Surrogate-model predictions

Fe on Si's site next to Sn on Si's site in Si2N2O (Cmc21) was studied in ML-predicted HSE06, where its E_bind for Fe(Si)^2- + Sn(Si)^0 → (Fe(Si)-Sn(Si))^2- (positive if bound) equals 0.21 eV.

Within ML-estimated HSE06, tungsten incorporated on the hafnium sublattice complexed with lanthanum incorporated on the hafnium sublattice in polar orthorhombic hafnium(IV) oxide (Pca21) is found to have an E_bind for La(Hf)^- + W(Hf)^2+ → (La(Hf)-W(Hf))^+ (positive if bound) of 0.6 eV.

Within surrogate HSE06, strontium incorporated on the gallium sublattice complexed with beryllium incorporated on the gallium sublattice in zincblende gallium monoarsenide is found to have an E_bind for E_F at the CBM (positive if bound) of -0.05 eV.

Sodium incorporated on the zirconium sublattice complexed with magnesium incorporated on the hafnium sublattice in hafnium zirconate (HfZrO4) (Pc) (atomically ordered alloy) was studied in estimated HSE06, where its E_bind for E_F at the CBM (positive if bound) equals -0.79 eV.

Within ML-predicted HSE06, molybdenum incorporated on the gallium sublattice complexed with carbon incorporated on the oxygen sublattice in beta-gallium sesquioxide is found to have an E_bind for C(O)^4+ + Mo(Ga)^+ → (C(O)-Mo(Ga))^5+ (positive if bound) of -1.45 eV.

A chromium interstitial defect complexed with a substitutional phosphorus impurity in diamond-cubic germanium (Fd-3m) was studied in estimated HSE06, where its E_bind for P(Ge)^+ + Cr(i)^+ → (P(Ge)-Cr(i))^2+ (positive if bound) equals -0.19 eV.

Sulfur incorporated on the oxygen sublattice complexed with germanium incorporated on the lanthanum sublattice in hexagonal lanthanum sesquioxide (P-3m1) was studied in surrogate HSE06, where its E_bind for Ge(La)^+ + S(O)^0 → (Ge(La)-S(O))^+ (positive if bound) equals 1.44 eV.

Cadmium incorporated on the gallium sublattice complexed with barium incorporated on the gallium sublattice in wurtzite gallium mononitride (P63mc) was studied in ML-HSE06, where its E_bind for Ba(Ga)^- + Cd(Ga)^- → (Ba(Ga)-Cd(Ga))^2- (positive if bound) equals -0.4 eV.